Estimated by a model fitted to DFT

A Sn-on-Al substitution neighboring a Si-on-Al substitution in wurtzite AlN was studied in estimated HSE06, where its binding energy (positive if they attract) (Si_Al(+1) + Sn_Al(-1) → Si_Al–Sn_Al(0)) equals 0.81 eV.